Q: What does ML-r2SCAN meta-GGA give for Mg2Ir2Au [Immm]?
A: The longitudinal speed of sound is 4.19 km s⁻¹.

Task: estimate the ML-r2SCAN+rVV10 result for UGe6H8SeO8 [P1].
Answer: longitudinal speed of sound 2.81 km s⁻¹

Task: estimate the ML-r2SCAN meta-GGA result for Sr2MgSc2AgSb2 [P2/m].
Answer: longitudinal speed of sound 4.00 km s⁻¹

Q: What does ML-r2SCAN+rVV10 give for Ho3AsSeS [Imm2]?
A: The longitudinal speed of sound is 4.43 km s⁻¹.

Task: estimate the ML-r2SCAN meta-GGA result for ZrTaCo2Si2Au3 [Cmmm].
Answer: longitudinal speed of sound 4.60 km s⁻¹

Q: What does ML-r2SCAN meta-GGA give for TiCuAl2 [I4/mmm]?
A: The longitudinal speed of sound is 6.97 km s⁻¹.

Task: estimate the ML-r2SCAN meta-GGA result for Cu2ScCl8 [C2/m].
Answer: longitudinal speed of sound 3.16 km s⁻¹

Task: estimate the ML-r2SCAN+rVV10 result for C3H10CaCl2N2Ge4 [P-1].
Answer: longitudinal speed of sound 3.28 km s⁻¹

Task: estimate the ML-r2SCAN meta-GGA result for IrPdMg2 [P4/mmm].
Answer: longitudinal speed of sound 4.84 km s⁻¹

Q: What does ML-r2SCAN meta-GGA give for BaSr2Ca5La [P2/m]?
A: The longitudinal speed of sound is 3.17 km s⁻¹.

Task: estimate the ML-r2SCAN+rVV10 result for C6H8O6Np [P-1].
Answer: longitudinal speed of sound 3.03 km s⁻¹

Task: estimate the ML-r2SCAN meta-GGA result for Mn5NiRu4Pt [I4/mcm].
Answer: longitudinal speed of sound 5.58 km s⁻¹

Task: estimate the ML-r2SCAN+rVV10 result for Te20H10O18Sm2 [P-1].
Answer: longitudinal speed of sound 2.73 km s⁻¹

Q: What does ML-r2SCAN meta-GGA give for MgPd5Pt2 [I4/mmm]?
A: The longitudinal speed of sound is 4.49 km s⁻¹.

Task: estimate the ML-r2SCAN meta-GGA result for LiFe6P4 [P-6m2].
Answer: longitudinal speed of sound 6.13 km s⁻¹

Q: What does ML-r2SCAN meta-GGA give for Sc6MnAgTe15SeO45 [P-31c]?
A: The longitudinal speed of sound is 4.46 km s⁻¹.

Q: What does ML-r2SCAN meta-GGA give for Te5Ga5Mo2 [C2/m]?
A: The longitudinal speed of sound is 3.27 km s⁻¹.

Q: What does ML-r2SCAN meta-GGA give for Ba9Ra3W4O24 [P21/c]?
A: The longitudinal speed of sound is 4.30 km s⁻¹.

Task: estimate the ML-r2SCAN meta-GGA result for Ga2PAu9 [R-3m].
Answer: longitudinal speed of sound 3.02 km s⁻¹

Task: estimate the ML-r2SCAN meta-GGA result for CsClO4 [Pnma].
Answer: longitudinal speed of sound 2.55 km s⁻¹

Q: What does ML-r2SCAN meta-GGA give for Sr10Li3Sn4Sb3 [P2/c]?
A: The longitudinal speed of sound is 3.73 km s⁻¹.

Q: What does ML-r2SCAN meta-GGA give for YRhPtSi2 [I-4m2]?
A: The longitudinal speed of sound is 5.54 km s⁻¹.

Q: What does ML-r2SCAN meta-GGA give for Ac3Sn12Pt2O [Pm]?
A: The longitudinal speed of sound is 3.43 km s⁻¹.

Q: What does ML-r2SCAN+U give for Zr11ZnO24 [Pmm2]?
A: The longitudinal speed of sound is 6.76 km s⁻¹.

Q: What does ML-r2SCAN+rVV10 give for CuSbSe [C2/c]?
A: The longitudinal speed of sound is 3.53 km s⁻¹.

Q: What does ML-r2SCAN meta-GGA give for La3VGa3Ge2 [C2/m]?
A: The longitudinal speed of sound is 4.43 km s⁻¹.

Q: What does ML-r2SCAN meta-GGA give for Mn2Rh3Pt3 [Pmmm]?
A: The longitudinal speed of sound is 5.03 km s⁻¹.

Q: What does ML-r2SCAN meta-GGA give for Tm4In2Te3S12 [P2/c]?
A: The longitudinal speed of sound is 3.82 km s⁻¹.

Task: estimate the ML-r2SCAN meta-GGA result for LaRhPdAl2 [P4/nmm].
Answer: longitudinal speed of sound 4.82 km s⁻¹

Task: estimate the ML-r2SCAN meta-GGA result for La6RhIr [P-31c].
Answer: longitudinal speed of sound 2.81 km s⁻¹

Q: What does ML-r2SCAN+U give for AgZr(PO4)2 [P-1]?
A: The longitudinal speed of sound is 4.55 km s⁻¹.

Task: estimate the ML-r2SCAN meta-GGA result for Y3RhZr3Si2 [P-62m].
Answer: longitudinal speed of sound 5.08 km s⁻¹